Surrogate-model predictions

Crystal, Method, Work of separation [J m⁻²]
I4/mmm In(001) on I41/amd MoB(001), ML-predicted r2SCAN+rVV10, 1.93